Estimates, from a fitted model

Table. ML-estimated cell parameter a [ångströms].
hexagonal Ta2TmC (P6_3/mmc, hexagonal) = 3.428
cubic Co2MnB (Fm-3m, cubic) = 5.835
hexagonal Mg0.93Pb0.07 (P6_3/mmc, hexagonal) = 8.29
R3 GeH2WO6 = 6.55
hexagonal GaS0.79Se0.21 (P-6m2, hexagonal) = 3.648
hexagonal Ta2InCo3 (P6_3/mmc, hexagonal) = 5.344
cubic MgNi2.98Rh0.02C0.906 (Pm-3m, cubic) = 3.818
trigonal BaNdAgF6 (P3, trigonal) = 5.943
hexagonal Y(FeP)6 (P6/mmm, hexagonal) = 6.160
P6/mmm NdMn6Si6 = 5.729
cubic Rb3TeH (Pm-3m, cubic) = 5.435
tetragonal Er2SnGe2 (P4/mbm, tetragonal) = 6.83
hexagonal MgCo3.6P4Rh2.4 (P-6m2, hexagonal) = 6.38
hexagonal TbAgPd (P6_3mc, hexagonal) = 4.974
rhombohedral La4Ir3S6O6 (R-3, rhombohedral) = 5.708
trigonal Fe2Ga2K2O7 (P321, trigonal) = 5.794